Estimates, from a fitted model

Columns: ML-estimated linear thermal expansivity [ppm/K]; ML-estimated Debye temperature [kelvins]
Ti0.81Mo0.19C, 7.9 878
SnV1.95Ga0.05Se7, 15.2 182
BaCaO2, 14.5 391
TeSiO4, 10.8 402
NiGaSi2O6, 7.6 651
Nb0.92V0.08, 7.7 267
KBSnO4, 11.6 425
SrLi0.3Zn0.7O5H6, 18.3 375
Ag0.092Ti0.05Mn2.852O4, 9.3 477
Ni2C, 11.7 448
Co17Ca2, 11.7 392
NCr0.25V0.75MoO6, 12.0 312
Ni7N3, 12.7 421
Na2GaSiO3F3 [Pbca], 14.8 509
SiZn2S4, 8.6 340
Li2Ca3IrC3O12, 16.8 393
TeClO, 23.8 196
Na0.94Ti0.21Ni0.79O2, 13.8 500
orthorhombic LaCr0.77Mg0.23O3 [No. 62], 9.0 517
DyGdInNi3, 12.6 260
Pd2MgSe3, 10.7 225
Nb1.01Cr1.99, 6.7 454
Ta5Sr3O15, 7.1 433
GaMn2B2, 12.8 564